compound & symmetry & functional & remark & gap slope with pressure [meV/GPa] \\
\hline
La4Au2O9 & P21/c & ML-r2SCAN & - & 12 \\
Ba$_{6}$VCr$_{2}$Se$_{12}$ & Pnma, #62 & ML-r²SCAN+rVV10 & - & -23 \\
C$_{7}$H$_{10}$Ga$_{3}$FNO$_{12}$P$_{3}$ & P$\bar{1}$, #2 & ML-r²SCAN+rVV10 & - & 2 \\
NaB$_{3}$H$_{8}$ & Pmn2$_{1}$, #31 & ML-r2SCAN & - & -97 \\
Nb$_{2}$Rh$_{2}$PSb & I$\bar{4}$2d, #122 & ML-r2SCAN & - & -2 \\
Mn$_{2}$CuOF$_{6}$ & C2/c, #15 & ML-r²SCAN+U & - & -11 \\
BaSnTeO$_{6}$ & P312, #149 & ML-r2SCAN & - & 48 \\
Ac$_{2}$ScMoO$_{6}$ & P2$_{1}$/c, #14 & ML-r²SCAN+U & - & -7 \\
KSrCl$_{3}$ & P2$_{1}$/c, #14 & ML-r²SCAN+rVV10 & - & 129 \\
CrSiF$_{6}$ & P$\bar{1}$, #2 & ML-r²SCAN+U+rVV10 & - & -19 \\
CuAs$_{3}$Se$_{5}$ & P1, #1 & ML-r2SCAN & - & -52 \\
NaBeSi$_{6}$N$_{9}$ & C2, #5 & ML-r2SCAN & - & 27 \\
CaSe$_{2}$O$_{6}$ & P$\bar{3}$1m, #162 & ML-r2SCAN & - & 16 \\
Sc2W3O12 & Ia-3d & ML-r2SCAN & - & 36 \\
Rb$_{2}$CoMoP$_{2}$O$_{10}$ & Pm, #6 & ML-r²SCAN+U & - & -8 \\
CaSO$_{4}$ & Pmn2$_{1}$, #31 & ML-r2SCAN & - & 79 \\
C$_{10}$H$_{10}$Cl$_{2}$CdN$_{2}$ & Pnnm, #58 & ML-r²SCAN+rVV10 & - & -103 \\
ordered GeTe$_{0.875}$S$_{0.125}$ & R3m, #160 & ML-r²SCAN+rVV10 & - & -62 \\
Ti$_{3}$MoWSe$_{6}$S$_{6}$ & P$\bar{1}$, #2 & ML-r2SCAN & - & -38 \\
As$_{3}$PH$_{2}$N$_{6}$ & Cmc2$_{1}$, #36 & ML-r2SCAN & - & -43 \\
Ca2Sm4WO11 & C2/c & ML-r2SCAN & 4f levels left out & -7 \\
BaAl$_{2}$O$_{4}$ & Fd$\bar{3}$m, #227 & ML-r2SCAN & - & 38 \\
CaSnGeO$_{5}$ & C2/c, #15 & ML-r2SCAN & - & 65 \\
β-In(IO$_{3}$)$_{3}$ & - & ML-r²SCAN+rVV10 & - & -12 \\
SmFe₄Ge₂P₆O₂₇ & #119 & ML-r²SCAN+U & 4f levels left out & 26 \\
BaCaMo$_{2}$O$_{8}$ & I$\bar{4}$m2, #119 & ML-r2SCAN & - & -6 \\
Mg$_{2}$SnGeN$_{4}$ & I$\bar{4}$, #82 & ML-r2SCAN & - & 35 \\
Cu$_{2}$MgCr$_{4}$S$_{8}$ & R$\bar{3}$m, #166 & ML-r2SCAN & - & 1 \\
Li$_{5}$Ga$_{5}$Si$_{3}$Sn$_{2}$S$_{20}$ & R$\bar{3}$, #148 & ML-r2SCAN & - & 31 \\
Ba$_{7}$Sc$_{6}$Al$_{2}$O$_{19}$ & P6$_{3}$/mmc, #194 & ML-r2SCAN & - & 7 \\
Mn$_{4}$B$_{8}$Te$_{3}$Se$_{12}$S & I4mm, #107 & ML-r2SCAN & - & -40 \\